ML-HSE predicts that CdCaRaAsP (Cmc2_1) has a predicted band gap E_g of 1.37 eV.
ML-HSE predicts that MgSrF4 (P-1) has a predicted band gap E_g of 8.98 eV.
ML-HSE gives MnNiLa2O6 (P-1) a predicted band gap E_g of 2.71 eV.
ML-GW (G0W0@r²SCAN) gives Ca4SbAsO (I4mm) a predicted band gap E_g of 2.37 eV.
ML-HSE predicts that Hg14H18O12S2Zn (P-1) has a predicted band gap E_g of 1.75 eV.
ML-HSE06+D3 predicts that ZnCd2MgTe4 (I-4) has a predicted band gap E_g of 2.13 eV.
ML-HSE gives Li7O2F3 (I4/mmm) a predicted band gap E_g of 6.44 eV.
ML-HSEsol predicts that SnIn2Se5 (P1) has a predicted band gap E_g of 1.75 eV.
ML-HSE gives GdYO3 (P6_3cm) a predicted band gap E_g of 4.81 eV.
ML-HSEsol gives TiLi3InSe4 (R3m) a predicted band gap E_g of 1.32 eV.
ML-G0W0 with spin-orbit coupling predicts that Pd8Sn2Ni8InTi3Sr2 (P-1) has a predicted band gap E_g of 0.52 eV.
ML-HSE gives C7H6FNTl (P2_1/c) a predicted band gap E_g of 3.83 eV.
ML-HSE predicts that TiTlO3 (C2/m) has a predicted band gap E_g of 2.46 eV.
ML-HSE predicts that Ca2FeCo3As4 (P-4m2) has a predicted band gap E_g of 0.00 eV.
ML-HSE predicts that CuYSrSe3 (P2_1/m) has a predicted band gap E_g of 1.51 eV.
ML-HSE gives CuSrLiH4 (P2_1/m) a predicted band gap E_g of 3.32 eV.
ML-HSE gives Y(NO3)3 (P21/c) a predicted band gap E_g of 5.41 eV.
ML-HSE predicts that lukechangite-(Ce) (Na3Ce2C4O12F) has a predicted band gap E_g of 4.55 eV.
ML-HSE predicts that AuZnRbS2 (Cccm) has a predicted band gap E_g of 2.88 eV.
ML-G0W0 with spin-orbit coupling predicts that Au6In4Y5Ca5O20 (P3m1) has a predicted band gap E_g of 1.46 eV.
ML-HSE predicts that Mg2Au6Sr (P4/mmm) has a predicted band gap E_g of 0.00 eV.
ML-HSE predicts that Rb2WO3F4 (C2) has a predicted band gap E_g of 4.95 eV.
ML-HSE gives Hf5Ge3Pb3Se2O26 (P321) a predicted band gap E_g of 4.24 eV.
ML-HSE gives GaHg2LiS4 (I-4) a predicted band gap E_g of 2.08 eV.
ML-HSE predicts that Bi4Sb2S9 (C2/c) has a predicted band gap E_g of 1.85 eV.
ML-HSE gives Mg5Ta3N8 (R-3m) a predicted band gap E_g of 0.00 eV.
ML-HSE predicts that MnBi10Br7 (P3m1) has a predicted band gap E_g of 0.48 eV.
ML-evGW0 predicts that ZnAl26As26Te (F-43m) has a predicted band gap E_g of 2.50 eV.
ML-HSE predicts that In2Sn2O5 (P3) has a predicted band gap E_g of 1.61 eV.
ML-HSE gives Mo2InNdO8 (P-3m1) (remark: 4f levels left out) a predicted band gap E_g of 4.08 eV.
ML-HSE gives Pd32Al31Ag (P-43m) a predicted band gap E_g of 0.00 eV.
ML-HSE gives BaIn2SnP4 (I-42m) a predicted band gap E_g of 0.95 eV.